However they are worded, all statements below give machine-learned estimates of the named method's results, not calculations or measurements. Some random noise has been added.

For the Zr_i defect at an interface site in the CoSi/Si(110) stack (remark: an idealized interface), estimated r2SCAN gives the segregation energy per dopant atom as -3.5 eV.
The entry for substitutional tin on the titanium site neighboring a titanium vacancy in tetragonal SrTiO3 (I4/mcm, No. 140) records the estimated HSE06 binding energy (positive if they attract) (between neutral defects) as 0.1 eV.
Modelling a pair made of nitrogen at an interstitial site and palladium incorporated on the silicon sublattice in alpha-quartz SiO<sub>2</sub> (P3<sub>2</sub>21) with estimated HSE06, one finds that the binding energy E<sub>b</sub> (> 0 is attractive) for neutral pair from neutral constituents is about 3.68 eV.
Within estimated r2SCAN, the dopant segregation energy for Sb occupying one Si site at an interface site in the LaGe/SiGe(001) stack (remark: an idealized interface) comes to -0.86 eV.
